Al₂Zn₂Ce in I4/mmm was studied in ML-DFT (r2SCAN), where its plasma frequency equals 3.62 eV. Within ML-DFT (r2SCAN), the (101) face of GaLi₄BO₂N₂ in Pmmn is found to have an ionization energy of 4.24 eV. Rh(111) on top of SnO2-terminated BaSnO₃(001) was studied in ML-r²SCAN+rVV10 (remark: this method failed a lab check), where its work of separation equals 2.01 J/m². The (110) face of TaTiGaO₆ in P4₂nm was studied in ML-DFT (r2SCAN), where its ionization energy equals 7.88 eV.